# Predictions of a model fitted to DFT (not calculations)

Pa-3 CuS2(100) on P63/mmc Zr(0001) | ML-r2SCAN+rVV10 (remark: this method failed a lab check) | work of separation per unit area: 4.7 J/m^2
cubic ZnTe(110)/orthorhombic YBO3(100) stack | ML-r2SCAN+rVV10 (remark: this method failed a lab check) | work of separation per unit area: 0.7 J/m^2
rhombohedral B13C2(01-12)/cubic AlAs(100) stack | ML-r2SCAN+rVV10 (remark: this method failed a lab check) | work of separation per unit area: 2.7 J/m^2
tetragonal Hf5Te4(110)/cubic ZnSe(111)B stack, lattice match 2 | ML-r2SCAN+rVV10 (remark: this method failed a lab check) | work of separation per unit area: 0.9 J/m^2
hexagonal Ti2AlN(0001)/hexagonal CdS(10-10) stack | ML-r2SCAN+rVV10 (remark: this method failed a lab check) | work of separation per unit area: 2.7 J/m^2
orthorhombic CaPtO3(110)/cubic LiAlGe(110) stack | ML-r2SCAN+rVV10 (remark: this method failed a lab check) | work of separation per unit area: 3.4 J/m^2
Fddd Ag2SO4(011) on R-3m RbTmO2(10-14) | ML-r2SCAN+rVV10 (remark: this method failed a lab check) | work of separation per unit area: 1.0 J/m^2
TiSi2(010) (Cmcm)/cubic NiO(100) stack | ML-r2SCAN+rVV10 (remark: this method failed a lab check) | work of separation per unit area: 2.4 J/m^2